Surrogate-model predictions

ML-predicted r2SCAN+rVV10 run on Te(10-10) covered by CsN3(110) finished: ideal work of separation = 0.17 J/m²
ML-predicted r2SCAN+rVV10 run on TlBiS2(0001) covered by Mg(10-10) (remark: this method failed a lab check: work of separation) finished: ideal work of separation = 0.33 J/m²
ML-predicted r2SCAN+rVV10 run on Mo3Te4(10-11) covered by Ta6S(10-1) finished: ideal work of separation = 1.8 J/m²
ML-predicted r2SCAN+rVV10 run on Fm-3m Xe(111) on P21/m PbTi3O7(100) finished: ideal work of separation = 0.21 J/m²
ML-predicted r2SCAN+rVV10 run on Nb3Te4(10-10) covered by ZrSi(010) finished: ideal work of separation = 1.5 J/m²
ML-predicted r2SCAN+rVV10 run on GaAs(111)B covered by SrMg2Sb2(0001) finished: ideal work of separation = 1.23 J/m²
ML-predicted r2SCAN+rVV10 run on HgIn(11-20) covered by CrB4(100) finished: ideal work of separation = 2.4 J/m²
ML-predicted r2SCAN+rVV10 run on MnPt(101) covered by ZrN(100) finished: ideal work of separation = 2.23 J/m²
ML-predicted r2SCAN+rVV10 run on R-3m NaYS2(0001) on Pnma BaCu2S2(100) finished: ideal work of separation = 1.13 J/m²
ML-predicted r2SCAN+rVV10 run on perovskite CaSnO3(010) covered by Ni3Se2(01-12) (remark: this method failed a lab check: work of separation) finished: ideal work of separation = 0.44 J/m²
ML-predicted r2SCAN+rVV10 run on NdSe(100) covered by NbTe4(100) finished: ideal work of separation = 1.06 J/m²
ML-predicted r2SCAN+rVV10 run on P21/c Pd7Se2(001) on Fd-3m ZrMo2(110) finished: ideal work of separation = 4.52 J/m²
ML-predicted r2SCAN+rVV10 run on Sr(111) on a MgO(110) (rock salt structure) substrate (remark: this method failed a lab check: a work of adhesion's change between two substrates) finished: ideal work of separation = 1.48 J/m²
ML-predicted r2SCAN+rVV10 run on Mg(10-11) covered by Tb(0001) finished: ideal work of separation = 1.88 J/m²
ML-predicted r2SCAN+rVV10 run on ScAl3C3(0001) covered by Ca3GeO(110) finished: ideal work of separation = 2.01 J/m²
ML-predicted r2SCAN+rVV10 run on R-3m Ca2AsI(10-14) on F-43m CuCl(110) finished: ideal work of separation = 0.57 J/m²
ML-predicted r2SCAN+rVV10 run on In(110) covered by ScSe(100) finished: ideal work of separation = 0.78 J/m²
ML-predicted r2SCAN+rVV10 run on Sr(001) on a PdSi(111) (MnP structure) substrate (remark: this method has passed no lab check, and failed one on pairs that react) finished: ideal work of separation = 2.03 J/m²
ML-predicted r2SCAN+rVV10 run on P-3m1 Ni2In3(01-11) on P63/mmc MoS2(0001) (remark: this method failed a lab check: work of separation) finished: ideal work of separation = 0.54 J/m²
ML-predicted r2SCAN+rVV10 run on Pm-3n Nb3Au(110) on P-62m Pt2Ge(10-10) finished: ideal work of separation = 4.63 J/m²
ML-predicted r2SCAN+rVV10 run on Ti3AlN(110) covered by TaAs2(20-1) finished: ideal work of separation = 3.61 J/m²
ML-predicted r2SCAN+rVV10 run on Pm-3m SrMg(111) on Pm-3m RuAl(110) finished: ideal work of separation = 2.4 J/m²
ML-predicted r2SCAN+rVV10 run on HfIr3(111) covered by WN(10-12) finished: ideal work of separation = 5.65 J/m²
ML-predicted r2SCAN+rVV10 run on VN(100) covered by RuO2(110) finished: ideal work of separation = 2.16 J/m²
ML-predicted r2SCAN+rVV10 run on Bi2Se3(0001) covered by KErS2(10-11) finished: ideal work of separation = 0.23 J/m²
ML-predicted r2SCAN+rVV10 run on TmIn3(111) covered by bcc W(111) finished: ideal work of separation = 3.01 J/m²
ML-predicted r2SCAN+rVV10 run on Pd3Te2(010) covered by NbAs(001) finished: ideal work of separation = 3.1 J/m²
ML-predicted r2SCAN+rVV10 run on Sr(111) on ZrN(110) (rock salt structure) (remark: this method has passed no lab check, and failed one on pairs that react) finished: ideal work of separation = 1.94 J/m²
ML-predicted r2SCAN+rVV10 run on I4/mmm WSi2(101) on R-3m PdCoO2(01-12) finished: ideal work of separation = 2.41 J/m²
ML-predicted r2SCAN+rVV10 run on R3m NiS(11-20) on P6/mmm SrAg5(0001) finished: ideal work of separation = 1.72 J/m²
ML-predicted r2SCAN+rVV10 run on R-3m KHoS2(0001) on P-421m BaS3(100) finished: ideal work of separation = 0.51 J/m²
ML-predicted r2SCAN+rVV10 run on Ti2O(10-10) covered by Ta2B(101) finished: ideal work of separation = 4.77 J/m²